Throughout this document, values are a machine-learned model's estimates of what the named functional would produce, not calculations or measurements. Some random noise has been added.

Question: For the Zn_i defect at the interface that Si(001) forms with CaPb3 (remark: an idealized interface), what is the interfacial segregation energy in surrogate r2SCAN meta-GGA? Answer: -2.1 eV.
Modelling a single aluminum interstitial at the interface that Si(110) forms with CaSi (remark: an idealized interface) with surrogate r2SCAN meta-GGA, one finds that the interface segregation energy (lowest-energy interface site minus semiconductor bulk site) is -1.3 eV.
With surrogate r2SCAN meta-GGA, the segregation energy (energy change on moving the dopant from inside the semiconductor to its most stable interface site) for substitutional arsenic on the Si site at the interface of Si(111) with an overlayer of TiAl3 (D022) (remark: an idealized interface) is -1.2 eV.
Going by surrogate r2SCAN meta-GGA, the solute segregation energy (energy with the dopant at its preferred interface site less that with it in the semiconductor) for a substitutional phosphorus atom placed at the YGa2-on-SiGe(110) interface (remark: an idealized interface) should be about -1.3 eV.
[surrogate r2SCAN meta-GGA] The segregation energy (negative when the best interface site is more stable than a site inside the semiconductor) for one nickel atom in an interstitial position at the interface of GdSi (FeB type) on Si(110) (remark: an idealized interface) is -1.68 eV.
If surrogate r2SCAN meta-GGA is used for tellurium substituting for Si at the interface that Si(110) forms with HfGa3 (relaxed from COD 1522705) (remark: an idealized interface), the resulting solute segregation energy (energy with the dopant at its preferred interface site less that with it in the semiconductor) is -2.4 eV.
For one chlorine atom in an interstitial position placed at the Ca-on-Si(001) interface (remark: an idealized interface), the interface segregation energy (referenced to the dopant inside the semiconductor, negative if the best interface site attracts it) expected from surrogate r2SCAN meta-GGA is -7.3 eV.
Modelling an interface between Hf5Si3 and SiGe(110) containing boron at a site normally held by Si (remark: an idealized interface) with surrogate r2SCAN meta-GGA, one finds that the bulk-to-interface segregation energy is -1.0 eV.
If surrogate r2SCAN meta-GGA is used for the manganese interstitial at the Si(001) face beneath a layer of Cr3Si (remark: an idealized interface), the resulting interfacial segregation energy is about -2.39 eV.
System: indium substituting for Ge at the interface of Nb3Ge on Ge(110) (remark: an idealized interface); functional: surrogate r2SCAN meta-GGA; bulk-to-interface transfer energy (dopant energy at the best interface site minus that in the semiconductor): about -1.0 eV.
